Estimated by a model fitted to DFT

ML-predicted HSE06 run on monoclinic zirconium dioxide (P21/c), Hf-Ni pair (Hf_{Zr}–Ni_{i}) finished: E_bind (energy released on pairing) for neutral defects = 0.06 eV
estimated HSE06 run on m-hafnia, Ba-La pair (Ba_{Hf}–La_{Hf}) (remark: shallow levels aren't counted) finished: trap level Et − Ev (+1/0) = 0.48 eV
ML-predicted HSE06 run on rhombohedral LAO (R-3c), Li-K pair (Li_{La}–K_{i}) finished: E_bind (energy released on pairing) for (Li_{La}–K_{i})^{+2} from Li_{La}^{+1} + K_{i}^{+1} = 0.89 eV
estimated HSE06 run on hexagonal La2O3 (P-3m1), Te on O's site next to Zr on La's site finished: E_bind (energy released on pairing) for (Te_{O}–Zr_{La})^{+1} from Te_{O}^{0} + Zr_{La}^{+1} = 0.95 eV